# Surrogate-model predictions for known or invented materials (not first-principles results)

non-crystalline 61.3Ta2O5–38.7GeO2 (mol%); ML-r2SCAN with HSE06's shift (remark: a learned potential made the glass; this method failed a lab check); estimated Tauc gap: 4.8 eV
amorphous Al65Sc19Si12Y4 oxynitride with 31% N; ML-r2SCAN with HSE06's shift (remark: a learned potential made the glass; this method failed a lab check); estimated Tauc gap: 4.6 eV
non-crystalline As41Ge59; ML-r2SCAN with HSE06's shift (remark: a learned potential made the glass; this method failed a lab check); estimated Tauc gap: 0.5 eV
non-crystalline Sc29Se71; ML-r2SCAN with HSE06's shift (remark: a learned potential made the glass; this method failed a lab check); estimated Tauc gap: 1.9 eV
non-crystalline Mn26Te51Se23; ML-r2SCAN with HSE06's shift (remark: a learned potential made the glass; this method failed a lab check); estimated Tauc gap: 1.0 eV
non-crystalline As26Se38Te36; ML-r2SCAN with HSE06's shift (remark: a learned potential made the glass; this method failed a lab check); estimated Tauc gap: 0.9 eV
amorphous Hf62Al26Nb12 oxide; ML-r2SCAN with HSE06's shift (remark: a learned potential made the glass; this method failed a lab check); estimated Tauc gap: 4.5 eV
non-crystalline 41.5ZrO2–40.4HfO2–9.3La2O3–8.7TiO2 (mol%); ML-r2SCAN with HSE06's shift (remark: a learned potential made the glass; this method failed a lab check); estimated Tauc gap: 4.7 eV
non-crystalline 43.9Y2O3–56.1HfO2 (mol%); ML-r2SCAN with HSE06's shift (remark: a learned potential made the glass; this method failed a lab check); estimated Tauc gap: 5.5 eV
amorphous Hf50Ti43P7 oxide; ML-r2SCAN with HSE06's shift (remark: a learned potential made the glass; this method failed a lab check); estimated Tauc gap: 4.2 eV
non-crystalline 87.3Ta2O5–8.8Sc2O3–3.9GeO2 (mol%); ML-r2SCAN with HSE06's shift (remark: a learned potential made the glass; this method failed a lab check); estimated Tauc gap: 4.7 eV
amorphous La36Sc32Ba27N5 oxide; ML-r2SCAN with HSE06's shift (remark: a learned potential made the glass; this method failed a lab check); estimated Tauc gap: 4.3 eV